Estimates for ideal, clean interfaces

- Cmcm ScSi(001)/Fm-3m RbBr(100) interface: estimated r²SCAN+rVV10 (remark: this method failed a lab check: work of separation) work of separation per unit area 0.5 J m-2
- Fm-3m TiN(100)/P63/mmc Ti3SiC2(10-12) interface: estimated r²SCAN+rVV10 work of separation per unit area 2.4 J m-2
- P63/mmc Tb(10-10)/P6/mmm HfB2(10-11) interface: estimated r²SCAN+rVV10 work of separation per unit area 3.3 J m-2
- Pm-3m TbMg(110) on R-3m CsICl2(01-12): estimated r²SCAN+rVV10 (remark: this method failed a lab check: work of separation) work of separation per unit area 2.3 J m-2
- Pm-3m LuMg(110)/Fm-3m PbF2(111) interface: estimated r²SCAN+rVV10 (remark: this method failed a lab check: work of separation) work of separation per unit area 2.2 J m-2
- R-3m RbNdS2(10-11)/F-43m BAs(110) interface: estimated r²SCAN+rVV10 work of separation per unit area 0.4 J m-2
- FeSi-structured CoSi(110)–Pb(111) interface: estimated r²SCAN+rVV10 (remark: this method has passed no lab check, and failed one on pairs that react) interface separation energy 1.3 J m-2
- P21/c MoO2(10-1) on P3221 SiO2(10-10): estimated r²SCAN+rVV10 (remark: this method failed a lab check: work of separation) work of separation per unit area 3.2 J m-2
- Fm-3m NdSb(100)/Pm-3n V3Si(110) interface: estimated r²SCAN+rVV10 work of separation per unit area 2.6 J m-2
- Fm-3m PrH2(110)/I-42d CuInS2(110) interface: estimated r²SCAN+rVV10 (remark: this method failed a lab check: work of separation) work of separation per unit area 1.7 J m-2
- N-ended δ-MoN-structured MoN(11−20)–Ce(111) interface: estimated r²SCAN+rVV10 (remark: this method has passed no lab check, and failed one on pairs that react) interface separation energy 3.5 J m-2
- Cmcm Hf3AlN(010) on Fm-3m Au(110): estimated r²SCAN+rVV10 work of separation per unit area 4.3 J m-2